Estimates, from a fitted model

For each compound: ML-estimated linear thermal expansion coefficient [ppm/K]; ML-estimated compression modulus [GPa]; ML-estimated heat conductivity [W/(m K)]; ML-estimated shear modulus [GPa]; ML-estimated melting point [K]
YbAg2Br5: 22.3, 21.9, 0.63, 8.3, 778
Al(TiSi)2: 10.7, 135, 22, 96, 1912
TiNi2: 11.4, 184, 15, 82, 1535
Sr2SnGe2 [P4/mbm]: 17.3, 43.1, 11, 24.4, 1164
Cu2CS: 14.0, 75, 2.6, 27.8, 1069
BaGa2Se6Si: 11.2, 39.5, 0.65, 20.0, 1228
NaCoH2Ge2O7: 14.1, 74, 2.0, 30.0, 1081
LaFe2Ga: 12.0, 83, 3.5, 34.8, 1334
Nd0.95Y0.05GaGe2O7: 5.2, 132, 2.8, 49.5, 1669
RhSi2: 8.7, 183, 42, 49.0, 1582
Gd2TeS2: 10.0, 56, 1.8, 27.6, 1872
HfInAgC: 10.8, 126, 22, 54, 1644
KSiRhO4: 12.1, 85, 3.9, 47.3, 1469
ordered Hf0.75Ti0.25O2: 7.0, 177, 3.2, 95, 2336
Sr3As0.92B1.08O2.76: 13.5, 57, 2.5, 36.2, 1787
Pd3Os: 9.5, 232, 57, 92, 1780